LaScO$_3$(100) (orthorhombic perovskite structure) with an In(101) overlayer by ML-r2SCAN+rVV10 with HSE06 band edges -> n-type Schottky barrier 2.09 eV
CsInSi7Te12 in P1 by ML-DFT (r2SCAN) -> mean κ$_{lat}$ at room temperature with no phonon–isotope scattering (r2SCAN phonon BTE) 0.240 W/mK
amorphous Sb38Al37Ta25 oxynitride with 32% N by an ML model of a learned potential -> ρ 5.47 g/cm3
C$_9$H$_6$S$_2$ in R$\bar{3}$m, No. 166, vacancy on the sulfur sublattice (VS) by ML-DD-RSH-CAM (remark: further charges may be stable) -> (+1/0) level relative to the valence band maximum 0.51 eV
amorphous SiO$_2$/HfO$_2$ with a mixed-oxide dipole layer (50% B, 50% Sr) by ML-DFT (r2SCAN) (remark: a learned potential made the glass; this method failed a lab check; the HfO2 is largely crystalline) -> threshold voltage shift -0.783 V
CsBaHf6N9 in P312, interstitial N by ML-r2SCAN with HSE06 band edges (remark: further charges may be stable) -> (0/-1) level relative to the valence band maximum 1.21 eV
Cu$_{15}$Ni$_{32}$SbAsPt$_{15}$(111) slab in Fm$\bar{3}$m, No. 225 by ML-DFT (r2SCAN) -> surface formation energy 1.72 J/m²
glassy Fe$_{52}$B$_{26}$W$_{12}$Ti$_{10}$ by ML-DFT (r2SCAN) (remark: a learned potential made the glass; the modulus is about 15% above a fully relaxed glass's) -> Young's modulus (Y) 189 GPa
interface of In$_{0.8125}$Ga$_{0.1875}$As$_{0.75}$P$_{0.25}$ with Al$_{0.3125}$Ga$_{0.6875}$As$_{0.75}$Sb$_{0.25}$, pseudomorphic on InAs$_{0.625}$P$_{0.375}$(110) by ML-HSE06 with spin–orbit coupling (remark: this method failed a lab check) -> valence band lineup (In$_{0.8125}$Ga$_{0.1875}$As$_{0.75}$P$_{0.25}$ measured from Al$_{0.3125}$Ga$_{0.6875}$As$_{0.75}$Sb$_{0.25}$) -0.28 eV
Ca2Mn in P63/mmc, (20-21) surface by ML-r2SCAN+rVV10 -> work function φ 2.91 eV
AlSi4C4N in P3m1 by ML-DFT (r2SCAN) -> optical dielectric constant 6.20
Zn(0001) on Al2O3(01−12) (corundum structure) by ML-r2SCAN+rVV10 (remark: this method failed a lab check) -> interface separation energy 0.69 J/m²
RbNb$_2$PSe$_{10}$ in Pc, No. 7, neutral vacancy on the selenium sublattice (VSe), μ_Se at the Se-rich limit by ML-DFT (r2SCAN) -> energy of formation 0.67 eV
MgO–SiO$_2$–Al$_2$O$_3$ glass (45.7 mol% MgO, 45.7 mol% SiO$_2$, 8.7 mol% Al$_2$O$_3$) by an ML model of a learned potential -> ρ 2.63 g/cm3
S$_8$P$_9$ in R$\bar{3}$m, No. 166, S–P exchange defect, charge: 0 by ML-r2SCAN+rVV10 -> E$_f$ (close antisite pair) 1.43 eV
MnIrGa in P6$_3$/mmc, No. 194 by ML-DFT (r2SCAN) -> intrinsic resistivity at 300 K 23.1 μΩ-cm
HfCo6Ge6 in P6/mmm by ML-DFT (r2SCAN) -> free-carrier plasma frequency 2.97 eV
Zr2MnOs in Fm-3m by ML-DFT (r2SCAN) -> ΔE$_f$ -0.31 eV atom⁻¹
interface of β-AlIn$_{0.5}$Ga$_{0.5}$O$_3$ with β-AlGaO$_3$, pseudomorphic on β-Al$_{0.75}$In$_{0.5}$Ga$_{0.75}$O$_3$($\bar{2}$01) by an ML model of a dielectric-dependent hybrid with spin–orbit coupling (remark: this method failed a lab check) -> conduction band lineup (β-AlGaO$_3$ measured from β-AlIn$_{0.5}$Ga$_{0.5}$O$_3$) 0.35 eV
ZnO–SiO$_2$–Ga$_2$O$_3$–GeO$_2$ glass (53.9 mol% ZnO, 25.8 mol% SiO$_2$, 12.4 mol% Ga$_2$O$_3$, 7.9 mol% GeO$_2$) by ML-DFT (r2SCAN) (remark: a learned potential made the glass) -> static k value 9.6
Lu$_5$Si$_3$ contact to Ge(001) by ML-r2SCAN with HSE06 band edges (remark: this method failed a lab check) -> n-type Schottky barrier 0.27 eV
NaMg$_2$Br$_5$(112) slab in I4/mcm, No. 140, from the bulk band edges by ML-hybrid DFT (HSE06) -> ionization energy 7.65 eV
RbLiCN$_2$ in P4/nmm, No. 129 by ML-hybrid DFT (HSE06) -> predicted VBM–CBM gap 4.55 eV
Te$_{67}$Ge$_{27}$Se$_6$ glass by ML-r2SCAN+rVV10 (remark: a learned potential made the glass) -> formation energy E$_f$ 0.05 eV atom⁻¹
Bi$_2$O$_3$–MgO–SiO$_2$ glass (29 mol% Bi$_2$O$_3$, 52.9 mol% MgO, 18.1 mol% SiO$_2$) by ML-r2SCAN with HSE06's shift (remark: a learned potential made the glass; this method failed a lab check) -> predicted Tauc-plot optical bandgap 3.56 eV
silver bismuth selenide (AgBiSe$_2$) in R$\bar{3}$m, No. 166, substitutional vanadium impurity at the bismuth site by ML-hybrid DFT (HSE06) (remark: further charges may be stable) -> (0/-1) level relative to the valence band maximum 0.25 eV
Tl in Cu at 600 K by ML-DFT (r2SCAN) -> free energy of grain boundary segregation -0.74 eV
Ru$_4$Ir(110) slab in I4/m, No. 87 by an ML model of the study of adsorption in HSE06 (starting from r2SCAN+rVV10's structures) -> HSE06 ΔE$_{ads}$(S) -2.69 eV
InScN$_2$ in Pna2$_1$, No. 33 by an ML model of a calculation of effective masses (r2SCAN on HSE06's structure, without spin-orbit coupling) -> average effective mass of holes 1.96 m₀
Fe$_{42}$Te$_{27}$Si$_{20}$As$_{11}$ glass by ML-r2SCAN with HSE06's shift (remark: a learned potential made the glass; this method failed a lab check) -> predicted Tauc-plot optical bandgap 1.70 eV
HfPd$_2$Ag$_2$ in Cmcm, No. 63 by ML-DFT (r2SCAN) -> ΔE$_f$ -0.42 eV atom⁻¹
BaCa$_3$Mg$_2$As$_3$N in P4/mmm, No. 123 by ML-hybrid DFT (HSE06) -> predicted VBM–CBM gap 0.97 eV